Estimated by a model fitted to DFT

crystal	method	remark	result
Fm-3m Th(111) on Cmcm BaPd(111)	ML-estimated r2SCAN+rVV10	-	work of separation per unit area 1.81 J/m²
trigonal Li<sub>2</sub>ZrF<sub>6</sub>(10-11)/monoclinic Y<sub>2</sub>SiO<sub>5</sub>(20-1)	ML-estimated r2SCAN+rVV10	-	work of separation per unit area 1.28 J/m²
B1 CdO(100)/cubic CuI(110)	ML-estimated r2SCAN+rVV10	-	work of separation per unit area 0.43 J/m²
cubic ScPt(110)/C49 HfGe<sub>2</sub>(010)	ML-estimated r2SCAN+rVV10	-	work of separation per unit area 2.63 J/m²
orthorhombic Hf<sub>3</sub>AlN(001)/rhombohedral Bi<sub>2</sub>Se<sub>3</sub>(0001)	ML-estimated r2SCAN+rVV10	this method failed a lab check: work of separation	work of separation per unit area 2.07 J/m²
cubic YB<sub>6</sub>(111)/rhombohedral MgAl<sub>2</sub>Se<sub>4</sub>(0001)	ML-estimated r2SCAN+rVV10	this method failed a lab check: work of separation	work of separation per unit area 0.31 J/m²
MgCu2-type HfMo<sub>2</sub>(110)/cubic ZrRu(110)	ML-estimated r2SCAN+rVV10	-	work of separation per unit area 4.21 J/m²
full-Heusler Co<sub>2</sub>MnGe(110)/cubic ZnAl<sub>2</sub>O<sub>4</sub>(110)	ML-estimated r2SCAN+rVV10	this method failed a lab check: work of separation	work of separation per unit area 1.73 J/m²
Fd-3m LaPt2(111) on Pa-3 PdSb2(100)	ML-estimated r2SCAN+rVV10	-	work of separation per unit area 2.21 J/m²
tetragonal FePt(100)/hexagonal YSi<sub>2</sub>(10-11)	ML-estimated r2SCAN+rVV10	-	work of separation per unit area 3.64 J/m²
tetragonal FePt(100)/cubic Cs<sub>2</sub>TeCl<sub>6</sub>(100)	ML-estimated r2SCAN+rVV10	this method failed a lab check: work of separation	work of separation per unit area 0.5 J/m²
cubic LaPt<sub>2</sub>(110)/monoclinic LaTaO<sub>4</sub>(001)	ML-estimated r2SCAN+rVV10	this method failed a lab check: work of separation	work of separation per unit area 1.67 J/m²
trigonal La<sub>2</sub>O<sub>3</sub>(0001)/trigonal SrSb<sub>2</sub>O<sub>6</sub>(10-11)	ML-estimated r2SCAN+rVV10	-	work of separation per unit area 1.53 J/m²
ReO3-type UO<sub>3</sub>(110)/tetragonal AcOBr(001)	ML-estimated r2SCAN+rVV10	-	work of separation per unit area 0.9 J/m²
cubic ZrC(100)/orthorhombic ZrSi(111)	ML-estimated r2SCAN+rVV10	-	work of separation per unit area 2.33 J/m²
anti-ThCr2Si2-type Gd<sub>2</sub>BiO<sub>2</sub>(103)/cubic Ar(110)	ML-estimated r2SCAN+rVV10	this method failed a lab check: work of separation	work of separation per unit area 0.16 J/m²
rhombohedral B(11-20)/scheelite HfGeO<sub>4</sub>(001)	ML-estimated r2SCAN+rVV10	-	work of separation per unit area 1.95 J/m²
orthorhombic BiTi<sub>8</sub>O<sub>7</sub>(010)/tetragonal BaTe<sub>3</sub>(100)	ML-estimated r2SCAN+rVV10	this method failed a lab check: work of separation	work of separation per unit area 1.17 J/m²
tetragonal V<sub>8</sub>N(110)/hexagonal Sc<sub>2</sub>O<sub>2</sub>S(0001)	ML-estimated r2SCAN+rVV10	this method failed a lab check: work of separation	work of separation per unit area 2.18 J/m²
MoO<sub>2</sub>(−101) (tugarinovite type) covered by Ca(111)	ML-estimated r2SCAN+rVV10	this method has passed no lab check, and failed one on pairs that react	interface separation energy 3.02 J/m²
Pm-3m LaSn3(111) on P63mc ZnO(0001)A	ML-estimated r2SCAN+rVV10	this method failed a lab check: work of separation	work of separation per unit area 2.54 J/m²
face-centered cubic Al(110)/trigonal La<sub>2</sub>O<sub>2</sub>Se(0001)	ML-estimated r2SCAN+rVV10	this method failed a lab check: work of separation	work of separation per unit area 1.04 J/m²
hexagonal MoN(10-11)/cubic SrTiO<sub>3</sub>(110)	ML-estimated r2SCAN+rVV10	this method failed a lab check: work of separation	work of separation per unit area 1.78 J/m²
Si-terminated Mo<sub>5</sub>Si<sub>3</sub>(110) (W5Si3 type) covered by Ni(111)	ML-estimated r2SCAN+rVV10	this method has passed no lab check, and failed one on pairs that react	interface separation energy 4.47 J/m²